Output of a DFT surrogate for materials that may not exist.

When the (100) surface of EuAlZn4O in Pnma is calculated with ML-r²SCAN, the work function is 3.42 eV.